Machine-learning estimates, not calculations

Calculations on Mg(10-10) with a FeSn(0001) overlayer with ML-predicted r2SCAN+rVV10 yield an ideal work of separation of 2.11 J m⁻².